Machine-learning estimates, not calculations

Crystal; Method; Remark; Work of separation [J/m²]
Fm-3m BaS(100) on R-3m Ba2PCl(10-14); surrogate r²SCAN+rVV10; -; 0.91
CuPd (110) on a rutile-type ZnF2 (110) substrate; surrogate r²SCAN+rVV10; this method failed a lab check: a work of adhesion's change between two substrates; 0.75
Pm-3m YbIn(110) on P6/mmm SrPd5(10-10); surrogate r²SCAN+rVV10; -; 3.69
Tl (0001) on a V-ended A15-type V3Si (111) substrate; surrogate r²SCAN+rVV10; this method has passed no lab check, and failed one on pairs that react; 2.2